Estimates for ideal, clean interfaces

| formula | functional | remark | work of separation [J/m²] |
|---|---|---|---|
| cubic CdSe(100) with a NdSe(100) overlayer | estimated r2SCAN+rVV10 | this method failed a lab check: work of separation | 1.08 |
| CdZnTe2(001) [zincblende (100)] with a RuO2(110) overlayer | estimated r2SCAN+rVV10 | this method failed a lab check: work of separation | 0.84 |